Surrogate-model predictions

Pnnm CuSe2(010) on P21212 Pd7Se4(010)
functional: estimated r²SCAN+rVV10
interfacial work of separation: 1.29 J/m^2

TaNi3(001) with a hafnium digermanide (010) overlayer
functional: estimated r²SCAN+rVV10
interfacial work of separation: 3.78 J/m^2

MgCu2(110) with a molybdenum phosphide (0001) overlayer
functional: estimated r²SCAN+rVV10
interfacial work of separation: 3.68 J/m^2

calcium metaantimonate (10-11) with a Cu3Al(100) overlayer
functional: estimated r²SCAN+rVV10
remark: this method failed a lab check: work of separation
interfacial work of separation: 1.83 J/m^2

Na(110) on ZnGa2O4(001) (spinel structure)
functional: estimated r²SCAN+rVV10
remark: this method failed a lab check: a work of adhesion's change between two substrates
interfacial work of separation: 1.26 J/m^2

NbIr3(110) with a zirconium monosilicide (010) overlayer
functional: estimated r²SCAN+rVV10
interfacial work of separation: 4.79 J/m^2

ruthenium diarsenide (001) with a Co2FeAl(110) overlayer
functional: estimated r²SCAN+rVV10
remark: this method failed a lab check: work of separation
interfacial work of separation: 3.36 J/m^2

Pbca HfO2(001) on Fm-3m BaSe(100)
functional: estimated r²SCAN+rVV10
interfacial work of separation: 0.88 J/m^2

potassium(110)/vanadium nitride (001)
functional: estimated r²SCAN+rVV10
remark: this method has passed no lab check, and failed one on pairs that react
interfacial work of separation: 0.66 J/m^2

germanium(100) with a Bi2In4S9(100) overlayer
functional: estimated r²SCAN+rVV10
interfacial work of separation: 0.66 J/m^2

RbHoSe2(0001) with a Pt6Si5(001) overlayer
functional: estimated r²SCAN+rVV10
remark: this method failed a lab check: work of separation
interfacial work of separation: 0.36 J/m^2

I4/mcm Ni2B(110) on I4/mcm TlInTe2(110)
functional: estimated r²SCAN+rVV10
remark: this method failed a lab check: work of separation
interfacial work of separation: 2.24 J/m^2